Surrogate-model predictions

| compound | functional | remark | result |
|---|---|---|---|
| hexagonal Ti5Si3(10-10) on top of tetragonal ZrSiSe(001) | ML-predicted r²SCAN+rVV10 | - | interface separation energy 2.27 J/m^2 |
| trigonal CaZn2As2(0001) on top of orthorhombic CaSO4(001) | ML-predicted r²SCAN+rVV10 | - | interface separation energy 0.36 J/m^2 |
| hexagonal HfB2(11-20) on top of tetragonal ZrO2(100) | ML-predicted r²SCAN+rVV10 | this method failed a lab check: work of separation | interface separation energy 3.34 J/m^2 |
| P31c Si3N4(10-10) on P21/c Pb2O3(100) | ML-predicted r²SCAN+rVV10 | - | interface separation energy 2.24 J/m^2 |
| Ni(111)/V-terminated cubic perovskite-type SrVO3(001) interface | ML-predicted r²SCAN+rVV10 | this method has passed no lab check, and failed one on pairs that react | work of interfacial separation per unit area 1.8 J/m^2 |
| B2 TbMg(111) on top of rhombohedral LiRhO2(0001) | ML-predicted r²SCAN+rVV10 | this method failed a lab check: work of separation | interface separation energy 2.86 J/m^2 |
| Pm-3m TbZn(110) on I4/mcm CoSn2(101) | ML-predicted r²SCAN+rVV10 | - | interface separation energy 2.08 J/m^2 |
| tetragonal HfSiS(001) on top of tetragonal Th2N2Te(102) | ML-predicted r²SCAN+rVV10 | this method failed a lab check: work of separation | interface separation energy 0.51 J/m^2 |
| orthorhombic HfSi2(010) on top of fcc Pd(100) | ML-predicted r²SCAN+rVV10 | - | interface separation energy 4.71 J/m^2 |
| orthorhombic Ti6Ge5(010) on top of hexagonal YCu5(10-10) | ML-predicted r²SCAN+rVV10 | - | interface separation energy 2.72 J/m^2 |
| monoclinic SrNb2O6(010) on top of orthorhombic BaB2Se6(001) | ML-predicted r²SCAN+rVV10 | - | interface separation energy 0.42 J/m^2 |
| cubic CoAl(110) on top of hexagonal TaB2(10-11) | ML-predicted r²SCAN+rVV10 | - | interface separation energy 3.33 J/m^2 |
| P21212 Pd7Se4(010) on Cmcm TiSi2(001) | ML-predicted r²SCAN+rVV10 | - | interface separation energy 2.78 J/m^2 |
| cubic YNiBi(110) on top of cubic CdSe(110) | ML-predicted r²SCAN+rVV10 | - | interface separation energy 1.58 J/m^2 |
| Pm-3m NdHg(111) on Fm-3m HfC(100) | ML-predicted r²SCAN+rVV10 | - | interface separation energy 1.68 J/m^2 |
| hexagonal CaIn2P2(0001) on top of cubic Tl2PtCl6(111) | ML-predicted r²SCAN+rVV10 | - | interface separation energy 1.08 J/m^2 |
| orthorhombic CoGe2(111) on top of tetragonal Mo2B(001) | ML-predicted r²SCAN+rVV10 | - | interface separation energy 4.01 J/m^2 |
| tetragonal Zr2Ni(101) on top of orthorhombic ZrGe2(021) | ML-predicted r²SCAN+rVV10 | - | interface separation energy 3.38 J/m^2 |
| antiperovskite Ti3InN(100) on top of cation-ordered rock-salt Li3NbO4(100) | ML-predicted r²SCAN+rVV10 | this method failed a lab check: work of separation | interface separation energy 2.73 J/m^2 |
| CuPd(110)/Pt-terminated delafossite-type PtCoO2(0001) interface | ML-predicted r²SCAN+rVV10 | this method has passed no lab check, and failed one on pairs that react | work of interfacial separation per unit area 4.88 J/m^2 |
| tetragonal KN3(112) on top of chalcopyrite MgGeAs2(110) | ML-predicted r²SCAN+rVV10 | - | interface separation energy 0.45 J/m^2 |
| rhombohedral Bi2Se3(0001) on top of orthorhombic Sr2PdO3(001) | ML-predicted r²SCAN+rVV10 | - | interface separation energy 0.48 J/m^2 |
| bcc V(110) on top of hexagonal BeO(11-20) | ML-predicted r²SCAN+rVV10 | this method failed a lab check: work of separation | interface separation energy 1.52 J/m^2 |
| pyrochlore Bi2Ir2O7(100) on top of cubic MgTe2(100) | ML-predicted r²SCAN+rVV10 | this method failed a lab check: work of separation | interface separation energy 0.86 J/m^2 |